Estimates, from a fitted model

Hint: Sr₀.₂In₀.₈ [Fm3̄m] has an ML-estimated modulus of elasticity of 33.1 GPa.
YSbO4 sample notes — ML-estimated Young's modulus should be 189 gigapascals.
At 300 K, Ti₀.₉Au₀.₁C₀.₉₁ has an ML-estimated elastic modulus of 394 GPa.